Properties predicted by machine learning for possibly hypothetical materials (not first-principles results):

Q: What does ML-r2SCAN+rVV10 give for K<sub>3</sub>PbIrCl<sub>8</sub> [#31]?
A: The conduction-band effective mass is 2.28 m_0.

Task: estimate the ML-r2SCAN+rVV10 result for K<sub>2</sub>NaCaCl<sub>5</sub> [#36].
Answer: conduction-band effective mass 0.55 m_0

Q: What does ML-r2SCAN+U give for Zn<sub>3</sub>Cr<sub>2</sub>O<sub>7</sub> [#36]?
A: The conduction-band effective mass is 8.8 m_0.

Q: What does ML-r²SCAN give for tritin tetraoxide [#14]?
A: The conduction-band effective mass is 0.57 m_0.

Task: estimate the ML-r2SCAN+U result for Sr<sub>4</sub>Sn<sub>3</sub>TiO<sub>12</sub> [#166].
Answer: conduction-band effective mass 1.24 m_0

Task: estimate the ML-r²SCAN result for Li<sub>5</sub>Cu<sub>3</sub>O<sub>6</sub> [#1].
Answer: conduction-band effective mass 1.94 m_0

Q: What does ML-r²SCAN give for RbLiBaH<sub>4</sub> [#2]?
A: The conduction-band effective mass is 0.91 m_0.

Task: estimate the ML-r2SCAN+rVV10 result for C10H4N2S2 [P-1].
Answer: conduction-band effective mass 3.1 m_0

Q: What does ML-r²SCAN give for K<sub>6</sub>Tl<sub>2</sub>InO<sub>6</sub>F<sub>3</sub> [#2]?
A: The conduction-band effective mass is 0.53 m_0.

Task: estimate the ML-r²SCAN result for BeN6O14 [Fdd2].
Answer: conduction-band effective mass 23.7 m_0

Task: estimate the ML-r2SCAN+rVV10 result for Sn<sub>4</sub>O<sub>5</sub>F<sub>6</sub> [#12].
Answer: conduction-band effective mass 0.40 m_0

Q: What does ML-r2SCAN+rVV10 give for C<sub>15</sub>H<sub>10</sub>BrClO<sub>3</sub> [#2]?
A: The conduction-band effective mass is 7.7 m_0.

Task: estimate the ML-r2SCAN+U result for Sr6CaMn4O13 [P21].
Answer: conduction-band effective mass 9.1 m_0

Task: estimate the ML-r2SCAN+U result for CoInTeO<sub>6</sub> [#7].
Answer: conduction-band effective mass 1.52 m_0

Task: estimate the ML-r2SCAN+U result for Zn<sub>2</sub>Ni<sub>3</sub>Sb<sub>2</sub>W<sub>4</sub>O<sub>20</sub> [#2].
Answer: conduction-band effective mass 6.0 m_0

Q: What does ML-r2SCAN+rVV10 give for Rb5NpSc2AgPO11 [P21/m]?
A: The conduction-band effective mass is 18.3 m_0.

Q: What does ML-r²SCAN give for Na<sub>3</sub>CoAg<sub>3</sub>Se<sub>4</sub> [#186]?
A: The conduction-band effective mass is 0.82 m_0.

Q: What does ML-r2SCAN+rVV10 give for AsBrO<sub>2</sub>F<sub>6</sub> [#13]?
A: The conduction-band effective mass is 5.4 m_0.

Q: What does ML-r2SCAN+rVV10 give for C<sub>6</sub>H<sub>6</sub>BrClKNO<sub>3</sub>S [#14]?
A: The conduction-band effective mass is 5.7 m_0.

Task: estimate the ML-r2SCAN+rVV10, without spin-orbit coupling, over all directions result for Sr<sub>7</sub>P<sub>4</sub>N<sub>4</sub>Cl<sub>22</sub> [#194].
Answer: conduction-band effective mass 2.26 m_0

Task: estimate the ML-r²SCAN result for KGaSnF<sub>6</sub> [#143].
Answer: conduction-band effective mass 0.97 m_0

Q: What does ML-r²SCAN give for LuMn3Cr2O12 [Ama2]?
A: The conduction-band effective mass is 5.1 m_0.

Q: What does ML-r2SCAN+U give for Sr<sub>3</sub>LaTi<sub>2</sub>O<sub>8</sub> [#1]?
A: The conduction-band effective mass is 1.52 m_0.

Q: What does ML-r²SCAN give for AgTaMoO<sub>6</sub> [#146]?
A: The conduction-band effective mass is 1.62 m_0.

Q: What does ML-r2SCAN+rVV10 give for chromium difluoride dioxide [#63]?
A: The conduction-band effective mass is 3.5 m_0.

Task: estimate the ML-r²SCAN result for Zr<sub>3</sub>GeO<sub>8</sub> [#121].
Answer: conduction-band effective mass 1.75 m_0

Task: estimate the ML-r2SCAN+rVV10 result for NaKPb<sub>2</sub>Cl<sub>6</sub> [#146].
Answer: conduction-band effective mass 1.24 m_0

Task: estimate the ML-r²SCAN result for K<sub>4</sub>PdIn<sub>3</sub>O<sub>8</sub> [#12].
Answer: conduction-band effective mass 3.9 m_0

Q: What does ML-r²SCAN give for Ba<sub>2</sub>LaReO<sub>6</sub> [#4]?
A: The conduction-band effective mass is 2.46 m_0.

Q: What does ML-r²SCAN give for Cs3K2NaN6O18 [C2/c]?
A: The conduction-band effective mass is 7.2 m_0.

Q: What does ML-r2SCAN+rVV10 give for Na<sub>2</sub>Li<sub>2</sub>Bi<sub>2</sub>S<sub>6</sub> [#12]?
A: The conduction-band effective mass is 0.44 m_0.

Q: What does ML-r2SCAN+rVV10 give for Ca<sub>6</sub>Pr<sub>6</sub>Cr<sub>3</sub>Ni<sub>3</sub>P<sub>8</sub>O<sub>36</sub> [#38]?
A: The conduction-band effective mass is 8.2 m_0.